A fitted model's guesses for materials that may not exist (not calculations).

Calculations on the BaZrO3–BaZr0.25Ti0.75O3 heterointerface (substrate: BaSn0.5Ge0.5O3(001)) with an ML model of a dielectric-dependent hybrid + spin-orbit coupling (remark: this method failed a lab check) yield a band offset CBM(second layer) − CBM(first layer) of -1.4 eV.

Calculations on the β-Ga2O3–β-Al0.75In0.5Ga0.75O3 heterointerface (substrate: β-Al0.5Ga1.5O3(001)) with an ML model of a dielectric-dependent hybrid + spin-orbit coupling (remark: this method failed a lab check) yield a band offset CBM(second layer) − CBM(first layer) of 0.0 eV.

Calculations on the PbHfO3–Y0.5La0.5Al0.25Sc0.75O3 heterointerface (substrate: KNbO3(001)) with an ML model of a dielectric-dependent hybrid + spin-orbit coupling (remark: this method failed a lab check) yield a band offset CBM(second layer) − CBM(first layer) of 2.6 eV.

Calculations on β-Al1.5Ga0.5O3/β-Al1.25Ga0.75O3 on β-Al0.5Ga1.5O3(010) with an ML model of a dielectric-dependent hybrid + spin-orbit coupling (remark: this method failed a lab check) yield a band offset CBM(second layer) − CBM(first layer) of -0.2 eV.